Estimated by a model fitted to DFT

{"compound": "P63/mmc Zr2InN(0001) on P6/mmm AlB2(0001)", "method": "surrogate r2SCAN+rVV10", "W_sep [J/m²]": 5}